Neural-network predictions (not first-principles results).

We ran ML-r²SCAN on amorphous iron-tungsten-boron-phosphorus (44 at.% Fe, 10 at.% W, 14 at.% B and 32 at.% P) (remark: a learned potential made the glass; the modulus is about 15% above a fully relaxed glass's) and found that its Young's modulus is 160 GPa.
When amorphous Al/Mg-doped In₂O₃ (10 cation % Al and 8 cation % Mg) is calculated with ML-r2SCAN+rVV10 (remark: a learned potential made the glass), the Young's modulus is 112 GPa.